Bi₂S₃ (bismuth sulphide) (#14), V_S⁰ defect, S-rich / ML-r²SCAN+rVV10 / energy of formation: 1.62 eV